# Output of a DFT surrogate for known or invented materials

Q: What does ML-r2SCAN+rVV10 with HSE06 band edges give for S-site O in KCaAsS<sub>4</sub> (P2<sub>1</sub>/m, #11) (remark: further charges may be stable)?
A: The charge-state transition level (+1/0) referenced to the VBM is 0.30 eV.

Q: What does ML-r2SCAN+rVV10 with HSE06 band edges give for F on Se's site in CuHgSeBr (Pmma) (remark: further charges may be stable)?
A: The charge-state transition level (+1/0) referenced to the VBM is 0.42 eV.

Q: What does ML-HSE06 give for Ba on Sr's site in SrIn2O4 (Pnma) (remark: further charges may be stable)?
A: The charge-state transition level (+1/0) referenced to the VBM is 0.50 eV.

Task: estimate the ML-HSE06 result for Al-site Si in Ga<sub>7</sub>AlSb<sub>8</sub> (F-43m, #216) (remark: further charges may be stable).
Answer: charge-state transition level (+1/0) referenced to the VBM 0.96 eV

Q: What does ML-HSE06 give for Pd at an interstitial site in molybdenum sulfide selenide (P-6m2, #187) (remark: further charges may be stable)?
A: The charge-state transition level (+1/0) referenced to the VBM is 0.51 eV.

Q: What does ML-r2SCAN with HSE06 band edges give for Te on Sb's site in Li3SbO4 (P2/c) (remark: further charges may be stable)?
A: The charge-state transition level (+1/0) referenced to the VBM is 3.89 eV.

Task: estimate the ML-HSE06 result for S on P's site in HgGa4P4S (R3m) (remark: further charges may be stable).
Answer: charge-state transition level (+1/0) referenced to the VBM 1.94 eV

Q: What does ML-HSE06 give for V on Pd's site in Pd3Se2S8 (P-3m1) (remark: further charges may be stable)?
A: The charge-state transition level (+1/0) referenced to the VBM is 1.04 eV.

Task: estimate the ML-r2SCAN with HSE06 band edges result for O on F's site in MgF2 (P42/mnm) (remark: further charges may be stable).
Answer: charge-state transition level (+1/0) referenced to the VBM 1.36 eV

Q: What does ML-HSE06 give for interstitial P in Cd<sub>7</sub>InP<sub>16</sub> (P1, #1) (remark: further charges may be stable)?
A: The charge-state transition level (+1/0) referenced to the VBM is 0.68 eV.

Q: What does ML-DD-RSH-CAM give for K on Sr's site in Sr2Ga6O11 (Pnnm) (remark: further charges may be stable)?
A: The charge-state transition level (+1/0) referenced to the VBM is 1.02 eV.

Q: What does ML-r2SCAN+rVV10 with HSE06 band edges give for Ga on Sr's site in SrGa2S4 (Fddd) (remark: further charges may be stable)?
A: The charge-state transition level (+1/0) referenced to the VBM is 1.42 eV.

Q: What does ML-HSE06 give for interstitial O in ZnTi2O2(AsO4)2 (P-3m1) (remark: further charges may be stable)?
A: The charge-state transition level (+1/0) referenced to the VBM is 1.88 eV.

Task: estimate the ML-r2SCAN with HSE06 band edges result for a Zn-on-Ag antisite defect in AgZnAlBr<sub>6</sub> (P-31c, #163) (remark: further charges may be stable).
Answer: charge-state transition level (+1/0) referenced to the VBM 2.80 eV

Q: What does ML-r2SCAN with HSE06 band edges give for interstitial H in NbRuSb (F-43m) (remark: further charges may be stable)?
A: The charge-state transition level (+1/0) referenced to the VBM is 1.00 eV.

Task: estimate the ML-r2SCAN with HSE06 band edges result for a Ba vacancy defect in BaZn<sub>3</sub>O<sub>4</sub> (I-42m, #121) (remark: further charges may be stable).
Answer: charge-state transition level (+1/0) referenced to the VBM 0.53 eV